Estimates, from a fitted model

For each compound: ML-estimated melting point [K]; ML-estimated formation enthalpy [eV/atom]
Cs₆NdTm₂SBr₁₃ 1000, -2.13
Na₉Te₆Bi 1000, -0.88
TaC0.658N0.282 3600, -0.88
LiAlTl₂Se₃ 850, -0.84
I₃N 310, 0.35
CrSb(TaS₃)₂ 1400, -0.95
Er3Fe5O12 1900, -2.60
WMo₇ 2800, -0.02
Eu₃Si₈ 1400, -0.47
Ba₂Sn 1300, -0.68
ZnCuSb 940, -0.12
PtI (No. 41) 920, -0.13
Be₂Se₃ 1200, -0.70
Al₃.₈₉C₂.₅N₀.₅ 2100, -0.45
lithium tetrathioantimonate 980, -0.99
HfZn₅ 1200, -0.23
Rb₂Ag₇O₇ 840, -0.39
Dy₂₆Co₈In₉ 1200, -0.42
Tl₅S₃ 700, -0.33
Tl3PS3 640, -0.39
Sb2Rh3SeS 1300, -0.50
Ru₃Mo₅ 2100, 0.03
CsBaF₃ 1300, -3.64
ZrPdGe 1900, -0.94